Zr3Pt on amorphous HfSiO4 was studied in ML-r²SCAN (remark: a learned potential made the glass; this method failed a lab check), where its effective work function of the metal on the dielectric equals 3.90 eV.
Within ML-r²SCAN with HSE06 band edges, VAu2 on GaN(10-10) (remark: this method failed a lab check) is found to have an electron Schottky barrier of 0.81 eV.
a film of TiSi (001) (Pnma) on Cs₂S₃ (010) (Cmc2₁), fit 4 was studied in ML-r²SCAN+rVV10 with HSE06 band edges (remark: this method failed a lab check), where its electron Schottky barrier equals 0.88 eV.
Interstitial chlorine in Li₃Y₂ScS₆ [C2/m] was studied in an ML model of the study of a defect (r²SCAN, against HSE06's band edges) (remark: further charges may be stable), where its ΔEf of the defect at midgap under optimal growth conditions for its formation equals 2.73 eV.
the ScN (001)/Sr (001) interface was studied in ML-r²SCAN+rVV10 with HSE06 band edges, where its electron Schottky barrier equals -0.54 eV.
Ra₈DyCu₂As₂S₈ [P1] was studied in ML-HSE (remark: 4f levels left out), where its estimated band gap equals 0.64 eV.
Within ML-r²SCAN with HSE06's shift, a-ZnAlON (37 at.% Zn, 12.3 at.% Al, 41 at.% O and 9.6 at.% N) (remark: a learned potential made the glass; this method failed a lab check) is found to have an estimated band gap energy by the Tauc method of 2.54 eV.
Within ML-r²SCAN, TaIr on InAlAs2(001) is found to have an interfacial energy σ of 1.19 J/m^2.